Approximate values from a learned model for known or invented materials

Compound, Symmetry, Case, Functional, Remark, Result
Ba2As2TeO9, P-1, C on O's site, ML-r²SCAN with HSE06 band edges, further charges may be stable, ε(0/-) − E_v 2.95 eV
"junction between NaNb0.75Ta0.25O3 and LaLu0.25Al0.75O3, pseudomorphic on BiSc0.5In0.5O3(001)", -, -, an ML model of a dielectric-dependent hybrid + SOC, this method failed a lab check, valence band step from LaAl0.75Lu0.25O3 to NaTa0.25Nb0.75O3 0.02 eV
Ta4WSe2, I4/mmm, -, ML-r2SCAN, -, plasma frequency 3.55 eV
Be1 Cd3 S4, #215, -, ML-r2SCAN, -, ΔH_f -0.86 eV atom⁻¹
Hf4 Mg1 O9, #12, -, ML-HSE06, -, high-frequency dielectric constant 4.00
Bi1 Cd1 Hg1 Y1, #216, "Hg/Cd site exchange, charge: 0", ML-r2SCAN, -, formation energy of a pair of neighbouring anti-site defects -0.04 eV
Mn, #229, Cs in dilute solid solution, ML-r2SCAN, -, enthalpy of solution from the pure element 4.85 eV
Y/Al-doped SiO2 glass (11 cation % Y and 9 cation % Al), -, -, ML-r2SCAN, a learned potential made the glass, estimated E_g (with band tails) 4.88 eV
Ti5Te4(110) (I4/m)/InAs(100) (F-43m) interface, -, -, ML-r²SCAN+rVV10, this method failed a lab check, separation work 0.74 J/m^2
Hg7 Mg24 S32 Sr1, #2, -, ML-r²SCANh, -, estimated band gap E_g 2.96 eV
"tantalum-tellurium-sulfur glass (7 at.% Ta, 57 at.% Te and 36 at.% S)", -, -, ML-r²SCAN+rVV10, a learned potential made the glass, per-atom formation energy -0.04 eV atom⁻¹
FePt(001) (P4/mmm)/BaMgF4(010) (Cmc2_1) interface, -, -, ML-r²SCAN+rVV10, this method failed a lab check, separation work 0.60 J/m^2
"(Mo,Li)O_x-inserted amorphous SiO2/HfO2 (inserted cations: 75% Mo, 25% Li)", -, -, ML-r2SCAN, a learned potential made the glass; this method failed a lab check; the HfO2 is largely crystalline, threshold-voltage change (ΔV_TH) -0.570 V
Ba1 C4 Sb2 Ti4, #69, -, ML-r2SCAN, -, elastic shear modulus 52 GPa
Ba1 O12 Sr2 Y6, #174, rubidium dopant on a barium site, ML-r²SCAN with HSE06 band edges, further charges may be stable, ε(0/-) − E_v 0.95 eV
LiHWO4, Pc, (010) surface, ML-r²SCAN+rVV10, -, valence band maximum below the vacuum level 7.77 eV